Surrogate-model predictions:

| Formula | Functional | Remark | eWF [eV] |
|---|---|---|---|
| largely disordered Al3Ir on amorphous Al2O3 | ML-r²SCAN | a learned potential made the glass; this method failed a lab check | 3.63 |
| Al2O3 with a Pt3Mo metal gate, with 4.5 O/nm² at the interface | ML-r²SCAN | a learned potential made the glass; this method failed a lab check | 5.77 |
| ZrO2 with a crystalline WTiC2 metal gate | ML-r²SCAN | a learned potential made the glass; this method failed a lab check | 4.11 |
| HfO2 with an IrRu metal gate | ML-r²SCAN | a learned potential made the glass; this method failed a lab check | 4.52 |
| Re3Cr on amorphous HfSiO4 | ML-r²SCAN | a learned potential made the glass; this method failed a lab check | 4.35 |
| Al2O3 with a largely disordered Au3Sr metal gate, with 7 O/nm² at the interface | ML-r²SCAN | a learned potential made the glass; this method failed a lab check | 4.99 |
| Al2O3 with a crystalline Cr3ZrN4 metal gate, with 2 O/nm² at the interface | ML-r²SCAN | a learned potential made the glass; this method failed a lab check | 4.33 |
| ZrO2 with an Y metal gate, with 4.5 O/nm² at the interface | ML-r²SCAN | a learned potential made the glass; this method failed a lab check | 3.49 |